| formula | space group | case | method | remark | result |
|---|---|---|---|---|---|
| Rb3AgO | P6_3/mmc | - | ML-r²SCAN | without LO-TO splitting | highest-frequency Γ mode without LO–TO splitting 351 cm^-1 |
| Sb(01-12)/SnS2 monolayer | - | - | ML-r2SCAN+rVV10 with HSE06 band edges | this method failed a lab check | ΦBn 0.23 eV |
| Pb(001) bonded to RhSi(001) | - | - | ML-r2SCAN+rVV10 | this method failed a lab check | work of interfacial separation per unit area 1.35 J m-2 |
| AuW on HfO2 | - | - | ML-r²SCAN | a learned potential made the glass | rigid work of separation 1.05 J m-2 |
| MnSbTe3 | Pnma | (001) facet | an ML model of the study of adsorption in HSE06+D4 (starting from r2SCAN's structures) | - | E_ads(O) from HSE06+D4 1.60 eV |
| ZrRuI6 | P31m | - | ML-HSE06 | - | predicted electronic band gap 2.29 eV |
| InAs0.875Sb0.125/In0.125Al0.875As0.125Sb0.875 on InP(110) | - | - | ML-HSE06+SOC | this method failed a lab check | band offset VBM(InAs0.875Sb0.125) − VBM(In0.125Al0.875As0.125Sb0.875) -0.12 eV |
| Mg2SiGeN4 | Pmn2_1 | - | ML-r2SCANh | without LO-TO splitting | highest-frequency Γ mode without LO–TO splitting 885 cm^-1 |
| Ca4NiSn3 | Pmm2 | - | ML-r²SCAN | - | bulk modulus B0 42.5 GPa |
| BaSb2Te4 | R-3m | - | ML-r2SCAN and r2SCAN+rVV10 | - | static relative permittivity 72 |
| ScTa3InSiC2 | P3m1 | - | ML-r²SCAN | - | bulk modulus B0 177 GPa |
| a-(MgO)0.864(La2O3)0.091(Ta2O5)0.045 | - | - | ML-r2SCAN+rVV10 | a learned potential made the glass | tensile modulus 113 GPa |
| a-Al6Si13C76N5 (at.%, density 3.133 g/cm³) | - | - | ML-r2SCAN+rVV10 | a learned potential made the glass | E_form 0.43 eV atom⁻¹ |
| a-(ZrO2)0.667(Ga2O3)0.333 | - | - | ML-r2SCAN+rVV10 | a learned potential made the glass | tensile modulus 125 GPa |
| junction between InGaP (In content 50%) and GaSb on a (001) In0.5Al0.5As substrate | - | - | ML-HSE06+SOC | this method failed a lab check | band offset CBM(GaSb) − CBM(In0.5Ga0.5P) 0.39 eV |
| LiPb2IO6 | C2/m | Se on I's site | ML-r2SCAN with HSE06 band edges | further charges may be stable | trap level Et − Ev (0/+) 0.75 eV |